Estimates for ideal, clean interfaces

We ran ML-predicted r2SCAN+rVV10 on Fm$\bar{3}$m CrN(100) covered by Fm$\bar{3}$m PbF$_{2}$(110) and found that its work of separation per unit area is 1.02 J m⁻².
We ran ML-predicted r2SCAN+rVV10 on Rh(111) deposited on ReB$_{2}$(10$\bar{1}$0) (rhenium diboride structure) (remark: this method has passed no lab check, and failed one on pairs that react) and found that its interface separation energy is 5.2 J m⁻².
When R$\bar{3}$m NaErS$_{2}$(10$\bar{1}$4) covered by P4/mmm MnPt(001) is calculated with ML-predicted r2SCAN+rVV10 (remark: this method failed a lab check: work of separation), the work of separation per unit area is 1.76 J m⁻².
When Pm$\bar{3}$m TiRe(110) covered by C2/m CuAl(11$\bar{2}$) is calculated with ML-predicted r2SCAN+rVV10, the work of separation per unit area is 4.22 J m⁻².
We ran ML-predicted r2SCAN+rVV10 on Fm-3m NbN(100) on I-43d Sc4C3(100) (remark: this method failed a lab check: work of separation) and found that its work of separation per unit area is 3.28 J m⁻².
We ran ML-predicted r2SCAN+rVV10 on P$\bar{4}$m2 AlInP$_{2}$(100) [zincblende (110)] covered by Fm$\bar{3}$m Ir(110) (remark: this method failed a lab check: work of separation) and found that its work of separation per unit area is 3.42 J m⁻².
We ran ML-predicted r2SCAN+rVV10 on R$\bar{3}$m LaSb$_{5}$O$_{12}$(10$\bar{1}$4) covered by Pnma Ni$_{2}$Si(100) (remark: this method failed a lab check: work of separation) and found that its work of separation per unit area is 1.8 J m⁻².
We ran ML-predicted r2SCAN+rVV10 on Pm$\bar{3}$m LaCd(110) covered by P6$_{3}$/mmc Zn(0001) and found that its work of separation per unit area is 1.86 J m⁻².
We ran ML-predicted r2SCAN+rVV10 on F-43m GaSb(110) on P42/nmc HgI2(001) and found that its work of separation per unit area is 0.17 J m⁻².
We ran ML-predicted r2SCAN+rVV10 on R3m Sb$_{2}$TeSe$_{2}$(0001) covered by P6/mmm YGa$_{2}$(11$\bar{2}$0) (remark: this method failed a lab check: work of separation) and found that its work of separation per unit area is 0.7 J m⁻².
We ran ML-predicted r2SCAN+rVV10 on Ni(001) deposited on OsB$_{2}$(210) (ruthenium diboride structure) (remark: this method has passed no lab check, and failed one on pairs that react) and found that its interface separation energy is 3.91 J m⁻².
We ran ML-predicted r2SCAN+rVV10 on P6$_{3}$/mmc V$_{2}$AlC(10$\bar{1}$0) covered by Cmcm ZrSi(111) and found that its work of separation per unit area is 2.02 J m⁻².
We ran ML-predicted r2SCAN+rVV10 on P4$_{2}$/n Ag$_{4}$SiO$_{4}$(111) covered by Fm$\bar{3}$m SrCl$_{2}$(111) and found that its work of separation per unit area is 0.63 J m⁻².
We ran ML-predicted r2SCAN+rVV10 on Pnma BeAl$_{2}$O$_{4}$(100) covered by I4$_{1}$/a BaMoO$_{4}$(101) and found that its work of separation per unit area is 1.32 J m⁻².
We ran ML-predicted r2SCAN+rVV10 on Pm-3m ScPd3(110) on C2/m TaAs2(20-1) and found that its work of separation per unit area is 2.63 J m⁻².
We ran ML-predicted r2SCAN+rVV10 on P63mc AlN(10-10) on Pmn21 Cu2CdSiS4(010) and found that its work of separation per unit area is 0.85 J m⁻².
When Fm$\bar{3}$m CdO(100) covered by P4/mcc TaTe$_{4}$(100) is calculated with ML-predicted r2SCAN+rVV10 (remark: this method failed a lab check: work of separation), the work of separation per unit area is 0.48 J m⁻².
When P$\bar{6}$m2 MoP(10$\bar{1}$0) covered by P$\bar{3}$m1 TiTe$_{2}$(0001) is calculated with ML-predicted r2SCAN+rVV10, the work of separation per unit area is 0.57 J m⁻².
When I4/mmm Ba$_{2}$SnO$_{4}$(001) covered by P$\bar{3}$m1 SrZn$_{2}$P$_{2}$(0001) is calculated with ML-predicted r2SCAN+rVV10, the work of separation per unit area is 0.76 J m⁻².
When Fddd TiSi$_{2}$(111) covered by Pm$\bar{3}$m TiTc(100) is calculated with ML-predicted r2SCAN+rVV10, the work of separation per unit area is 4.79 J m⁻².
We ran ML-predicted r2SCAN+rVV10 on P6/mmm ScB$_{2}$(10$\bar{1}$1) covered by Fm$\bar{3}$m Co$_{2}$FeAl(110) and found that its work of separation per unit area is 3.64 J m⁻².
When Fd$\bar{3}$m LuIr$_{2}$(111) covered by Fm$\bar{3}$m Ca(111) is calculated with ML-predicted r2SCAN+rVV10, the work of separation per unit area is 2.95 J m⁻².
We ran ML-predicted r2SCAN+rVV10 on P4/nmm CaHCl(001) covered by Pnma GeSe(001) and found that its work of separation per unit area is 0.25 J m⁻².
When P2/c ScTaO$_{4}$(010) covered by P6$_{3}$/mmc Hf(0001) is calculated with ML-predicted r2SCAN+rVV10 (remark: this method failed a lab check: work of separation), the work of separation per unit area is 1.81 J m⁻².